Properties predicted by machine learning for known or invented materials

ML-r²SCAN+U run on TeSO4 [#38], at 300 K finished: isotopically pure lattice thermal conductivity = 2.2 W/(m K)
ML-r2SCAN run on NbSr3NaO6 [#167], at 300 K finished: isotopically pure lattice thermal conductivity = 4 W/(m K)